formula	space group	system	theory	remark	result
Br4 Lu3 O12 Rb3	No. 166	at 300 K	ML-r2SCAN	-	κL (isotopically pure) 1.46 W/m-K
C1 Ir3 Th1	No. 221	-	ML-r²SCAN+rVV10	-	K0 260 GPa
Al1 Ga1 In1 Sb3	No. 44	Mg_In	ML-r²SCAN+rVV10 with HSE06 band edges	further charges may be stable	acceptor ionization energy (0/-) 0.01 eV
amorphous SiO2-Y2O3-TiO2 (molar ratio 86.5:8.1:5.4)	-	-	ML-r2SCAN	a learned potential made the glass	per-atom formation energy -3.05 eV atom⁻¹
In1 O3 Sc1	No. 73	Sc_i	ML-r²SCAN with HSE06 band edges	further charges may be stable	acceptor ionization energy (0/-) 4.13 eV
Ba3Er3Ag3Sn2Se11	P-1	-	ML-r²SCAN+rVV10	4f levels left out	predicted VBM–CBM gap 1.46 eV
tetragonal AlInP2(112) [zincblende (110)] covered by orthorhombic RuB2(100)	-	-	ML-r²SCAN+rVV10 with HSE06 band edges	this method failed a lab check	Ec − EF at the interface 0.84 eV
HfNbO3N	P21	-	ML-HSE06	-	predicted VBM–CBM gap 3.72 eV
SiO2	P42/mnm	O migration by the vacancy mechanism, charge: -2, path: the easiest	ML-HSE06 on a learned potential's paths	-	activation energy for migration 2.11 eV
Nb3 O24 P6 Sb1	No. 7	-	ML-HSE06	-	predicted VBM–CBM gap 2.96 eV
H3 Ru1 Zr1	No. 221	(221) slab	ML-r2SCAN	-	workfunction 3.96 eV
B2 Ta1	No. 191	-	ML-r2SCAN	-	average linear thermal expansion coefficient at 300 K 7.1 ppm/°C
Ba2 O8 Sn3	No. 12	La_Ba	ML-HSE06	further charges may be stable	(+/0) CTL above the VBM 3.88 eV
Ti3Al/a-ZrO2 stack	-	-	ML-r2SCAN	a learned potential made the glass; this method failed a lab check	WF_eff 3.76 eV
In2S3	R-3c	Sn on In's site	ML-HSE06	further charges may be stable	(+/0) CTL above the VBM 1.37 eV
LaPd2Cu	R-3m	-	ML-r2SCAN	-	ωp 4.04 eV